a-SiTaOxNy (Si:Ta = 89:11, O:N = 70:30) by ML-r²SCAN (remark: a learned potential made the glass) => formation energy -2.24 eV/atom
Fddd RuAl2(101) on P42/mnm SnO2(101), fit 2 by ML-r²SCAN+rVV10 with HSE06 band edges => ΔE_v (RuAl2 relative to SnO2) 3.45 eV
ScFe2Si2 (I4/mmm) by ML-r²SCAN => Drude plasma frequency calculated with r2SCAN 4.18 eV
monolayer SnSe on Cr(110) by ML-r²SCAN+rVV10 => ideal work of separation (unrelaxed) 4.11 J/m²
single-layer MoSe2 supported on Zr(0001) by ML-r²SCAN+rVV10 => ideal work of separation (unrelaxed) 2.21 J/m²
a-Al0.63Si0.2Ti0.17O1.685 by ML-r²SCAN+rVV10 (remark: a learned potential made the glass) => tensile modulus 127 GPa
K2AlGa3Sb2O12 (P1) by ML-r²SCAN => electronic contribution to the dielectric constant from r2SCAN 2.99
amorphous Sb88Al7La5 oxynitride with 18% N by an ML model of a learned potential => density ρ 5.04 g/cm^3
a-HfLaSiOxNy (Hf:La:Si = 58:33:9, O:N = 58:42) by ML-r²SCAN+rVV10 (remark: a learned potential made the glass) => formation energy -2.80 eV/atom
Zn3InGaN4 (P1) by ML-r²SCAN => predicted band gap 0.25 eV
ZnLa2O4 (Pnma), O vacancy defect (Vac_O) by ML-HSE06 (remark: further charges may be stable) => charge-state transition level (0/+) referenced to the VBM 3.26 eV
a-LaAlOxNy (La:Al = 79:21, O:N = 85:15) by ML-r²SCAN+rVV10 (remark: a learned potential made the glass) => density ρ 5.79 g/cm^3
Ca6HfIr3Pd2O18 (P21/m) by ML-r²SCAN (remark: without LO-TO splitting) => highest optical phonon frequency at Γ 725 cm-1
InP–AlSb0.3125P0.6875 heterointerface, (001) orientation, at the in-plane lattice constant of GaSb by ML-HSE06 + spin-orbit coupling (remark: this method failed a lab check) => ΔE_c (AlP0.6875Sb0.3125 relative to InP) 0.21 eV
KGaCl4 (Pnna) by ML-r²SCAN+rVV10 => effective mass (holes) 6.4 m0
a-Bi0.53Nb0.47O1.97 by ML-r²SCAN+rVV10 (remark: a learned potential made the glass) => formation energy -2.20 eV/atom
Ti2V4In3C3 (C2/c) by ML-r²SCAN => predicted band gap 0.00 eV
Y6Ge3S14 (P3) by ML-r²SCAN => average electron effective mass 1.16 m0
B2CrO6 (I-42m), (101) surface by ML-r²SCAN+rVV10 => VBM depth below vacuum 8.36 eV
Zr3Ru4Sn (R-3m) by ML-HSE06 => predicted band gap 0.00 eV
V7CuP6C2 (P63/mmc) by ML-PBEsol => rigidity modulus 116 GPa
Ti2Sn (P63/mmc), (10-10) face by ML-r²SCAN+rVV10 => E_vac − E_F 4.06 eV
a-Mg0.37Al0.36Si0.27O1.45 by ML-HSE06 (remark: a learned potential made the glass) => predicted bandgap with tail states 5.20 eV
Mg3MoN4 (Pmn21), C atom occupying a N lattice site (C_N) by ML-r²SCAN with HSE06 band edges (remark: further charges may be stable) => charge-state transition level (0/+) referenced to the VBM 0.94 eV